Machine-learning estimates, not calculations

Q: What does estimated r2SCAN+rVV10 give for hexagonal WS₂(0001)/cubic PtP₂(110)?
A: The interface separation energy is 0.3 J m⁻².